Surrogate-model predictions

With ML-HSE06 hybrid DFT, we obtain for Hf on Sr's site next to Se on O's site in tetragonal SrTiO3 (I4/mcm) a binding energy of the complex (Hf(Sr)²⁺ + Se(O)²⁺ ⇌ (Hf(Sr)–Se(O))⁴⁺, isolated defects minus complex) of 0.25 eV.

With ML-estimated HSE06 hybrid DFT, we obtain for the (Fe(Al) + B(Al)) complex in aluminum nitride (remark: shallow levels aren't counted) a (-/0) charge transition level above the VBM of 3.3 eV.

With ML-estimated HSE06 hybrid DFT, we obtain for the (Coᵢ + Ba(Hf)) complex in monoclinic hafnia (remark: shallow levels aren't counted) a (0/+) charge transition level above the VBM of 1.85 eV.

With ML-HSE06 hybrid DFT, we obtain for the (Be(Si) + As(Si)) complex in low quartz (silicon dioxide) a binding energy of the complex (As(Si)⁺ + Be(Si)⁰ ⇌ (As(Si)–Be(Si))⁺, isolated defects minus complex) of 0.58 eV.

With surrogate HSE06 hybrid DFT, we obtain for Si on Ga's site next to a vacancy of Ga in wurtzite GaN (P63mc) (remark: shallow levels aren't counted) a (2-/-) charge transition level below the CBM of 1.32 eV.

With surrogate HSE06 hybrid DFT, we obtain for migration of the iron interstitial in zirconium dioxide (P4₂/nmc, No. 137) (tetragonal, q=+1) a migration barrier of 1.96 eV.

Calculations on the (Niᵢ + Ge(Ga)) complex in beta-gallium(III) oxide with ML-predicted HSE06 hybrid DFT (remark: shallow levels aren't counted) yield a (+/2+) charge transition level above the VBM of 2.77 eV.

With ML-HSE06 hybrid DFT, we obtain for the (Cᵢ + Lu(In)) complex in bixbyite indium(III) oxide a binding energy of the complex (n-type limit, EF = Ec, isolated defects minus complex) of 0.22 eV.